Machine-learning estimates, not calculations

[ML-r2SCAN+rVV10] P-6m2 TaN (11-20) grown on Fd-3m YRh2 (110): ideal work of separation = 3.59 J m⁻²
[ML-r2SCAN+rVV10] R-3c LaAlO3 (11-20) grown on P2/c InTaO4 (110): ideal work of separation = 2.12 J m⁻²
[ML-r2SCAN+rVV10] P4/mmm Ba2Nb5O9 (001) grown on I-42m Cu2CdSnTe4 (001) (remark: this method failed a lab check: work of separation): ideal work of separation = 0.98 J m⁻²
[ML-r2SCAN+rVV10] Pnma Cr3C2 (100) grown on Fm-3m Pt (100): ideal work of separation = 5.48 J m⁻²
[ML-r2SCAN+rVV10] R-3m CsICl2(12-32) on I4/mmm Ca4P2O(101): ideal work of separation = 1.24 J m⁻²
[ML-r2SCAN+rVV10] Fm-3m PbF2 (111) grown on P2_1/m V2O5 (001): ideal work of separation = 0.25 J m⁻²
[ML-r2SCAN+rVV10] P6_3/mmc Ta3AlC2 (0001) grown on Pnma SrCO3 (001) (remark: this method failed a lab check: work of separation): ideal work of separation = 1.07 J m⁻²
[ML-r2SCAN+rVV10] P63/mmc Er(0001) on P63/mmc Pt2Si3(0001): ideal work of separation = 3.79 J m⁻²
[ML-r2SCAN+rVV10] Fm-3m Ag (100) grown on I4/mmm HfH2 (112): ideal work of separation = 1.92 J m⁻²
[ML-r2SCAN+rVV10] P-3m1 SnS2 (0001) grown on R-3m CsICl2 (01-12): ideal work of separation = 0.15 J m⁻²
[ML-r2SCAN+rVV10] Fm-3m Al (100) grown on Fm-3m AgBr (100) (remark: this method failed a lab check: work of separation): ideal work of separation = 1.06 J m⁻²
[ML-r2SCAN+rVV10] Im-3m Li(100) on P-3m1 Mg3Sb2(10-11) (remark: this method failed a lab check: work of separation): ideal work of separation = 1.05 J m⁻²